Estimates, from a fitted model

Columns: ML-estimated melting point [kelvin]; ML-estimated enthalpy of formation [eV/at.]; ML-estimated bulk modulus [GPa]; ML-estimated highest phonon frequency [meV]; ML-estimated Young's modulus [GPa]
Cs3LaF6: 1155, -3.49, 26.0, 46.1, 27.3
GaAsF6: 557, -2.37, 17.1, 85.8, 37.0
MgCl₃: 621, -1.75, 18.8, 46.7, 28.5
CdAg(PTe₃)₂: 782, -0.12, 28.6, 48.1, 33.0
ZnZrF₆: 1024, -3.53, 13.5, 79.9, 48.6
AsSeBr: 516, -0.30, 17.0, 34.8, 25.0
Cs3Sr4MgF13: 1276, -3.78, 46.2, 56.9, 56
Rb1.86Cs0.14TeBr6: 969, -1.17, 14.8, 25.2, 18.4
PbH₉Pt₃ (P4₂/n): 618, 0.02, 53, 268, 51
Cs₁₁SeCl₁₁: 855, -2.11, 15.2, 19.4, 18.8
Rb₃PrBr₆: 975, -2.12, 13.2, 21.2, 16.1
Rb₃FeCl₆ (Fm3̄m): 779, -1.83, 18.2, 35.6, 19.7
TlAuI₄: 594, -0.29, 16.2, 21.7, 19.2
CsBeH₃: 756, -0.27, 14.9, 216, 27.7
ScPb₂: 1144, -0.41, 60, 21.6, 67
Na2Bi6Te9Se: 904, -0.36, 34.7, 16.4, 45.4
MnBa₂F₆: 1283, -3.77, 59, 54.5, 67
Pt₀.₈₂Ir₀.₁₈: 1867, 0.06, 282, 23.5, 209
Sn₁.₀₁Te₀.₇₅S₀.₂₅ (R3m): 944, -0.36, 35.8, 20.1, 45.5
Na₉Tb₃TlSn₂Br₂₃: 726, -1.67, 17.0, 25.6, 21.1
AlVPt: 1800, -0.69, 170, 40.9, 182
AlAg₃Cl₆ (P3̄1c): 546, -1.13, 24.7, 52.2, 18.0
Sn₀.₉₉₅₆Te₀.₉₅Se₀.₀₅ (Fm3̄m): 1042, -0.31, 38.6, 5.85, 61
CeNi₁₁ (I4₁/amd): 1547, -0.16, 171, 37.2, 196
ScInNi₂: 1612, -0.48, 122, 31.9, 145
AlTlTe₂: 1146, -0.52, 23.0, 42.4, 36.2
Ge₂WO₅: 1137, -1.80, 36.8, 119, 67
Rb5Te3: 1030, -1.13, 16.1, 14.5, 20.4
Ti2P2Au2S11: 925, -0.62, 26.0, 72.2, 36.5
Ho₂₆Ru₈S₉: 1593, -1.11, 85, 35.9, 92
In₂Fe: 947, 0.03, 82, 25.9, 101
LuCoO2: 2155, -2.59, 146, 74.7, 164